This document contains no calculations or measurements, only machine-learned estimates of what each named method would give. Some random noise has been added.

The predicted pairing energy (isolated neutral defects minus neutral pair, positive if bound) for a complex of Au occupying one Hf site and the P_O substitutional defect at nearest-neighbour separation in Hf0.5Zr0.5O2 in hafnia's polar orthorhombic form, with Hf and Zr in alternate (001) planes, using estimated HSE06, is about 2.61 eV.
Estimated pairwise binding energy for the nearest-neighbour pair of one Cu atom in an interstitial position and interstitial W in θ-Al2O3 (remark: all defects neutral) (estimated HSE06): -0.1 eV.
The estimated HSE06 pairwise binding energy for the first-neighbour pair formed by S at an interstitial site and one Ga atom in place of a host Ge atom in rutile GeO2 (remark: all defects neutral) is 2.0 eV.
Estimated complex binding energy (sum of the two neutral formation energies minus that of the neutral pair) for an interstitial Na atom with one Pd atom in place of a host Zn atom as its nearest neighbour in ZnO (P63mc) (estimated HSE06): 1.89 eV.
Note on the nearest-neighbour pair of one Ni atom in place of a host Al atom and an interstitial Nb atom in α-Al2O3: complex binding energy (sum of the two neutral formation energies minus that of the neutral pair) with estimated HSE06 is 5.2 eV.
At the estimated HSE06 level, the defect-pair binding energy for the nearest-neighbour configuration of the N-on-S substitution and a single Ca atom replacing Mo in monolayer MoS2 (remark: all defects neutral) is about 0.61 eV.
Within the estimated HSE06 approximation, the binding energy (neutral pair relative to its separate neutral parts, positive if bound) for P occupying one N site and Ru at an interstitial site in adjacent positions in the cubic BN lattice takes the value 0.4 eV.
When one N atom in place of a host As atom immediately neighbouring Al at a site normally held by B in zinc-blende BAs is treated with estimated HSE06, the binding energy (separated minus paired, all defects neutral) is 2.37 eV.
The estimated HSE06 prediction for the complex binding energy (sum of the two neutral formation energies minus that of the neutral pair) of the product of the Li interstitial falling into the O vacancy in monoclinic HfO2 is 1.3 eV.
With estimated HSE06, the neutral binding energy (referenced to the two isolated neutral defects, positive if pairing is favoured) for zinc-blende ZnSe with the Sc_i defect sitting right next to Te at a site normally held by Se is 0.39 eV.
[estimated HSE06] The defect-pair binding energy (all species neutral, positive for attraction) for the nearest-neighbour configuration of the Si-on-O substitution and an extra O atom between lattice sites in hexagonal La2O3 is 3.0 eV.
Result for a single Se atom replacing O in the first coordination shell of Cr on the Ti sublattice in SrTiO3 (I4/mcm), estimated HSE06 level, pair binding energy (energy of the isolated neutral defects minus that of the neutral pair): 1.0 eV.
Note on a complex of a vacant La site and Pd at an interstitial site at nearest-neighbour separation in rhombohedral LaAlO3: defect-pair binding energy (all species neutral, positive for attraction) with estimated HSE06 is 6.7 eV.
Entry for a pair of adjacent defects in zinc-blende ZnS comprising the H-on-S substitution and F substituting for S: estimated HSE06 binding energy (energy released when two neutral defects form a neutral pair) = about 1.92 eV.
Entry for a single Ge atom replacing Zn and Ba at a site normally held by Zn on neighbouring sites in ZnSe: estimated HSE06 binding energy (drop in energy from two distant neutral defects to one neutral pair) = 0.72 eV.
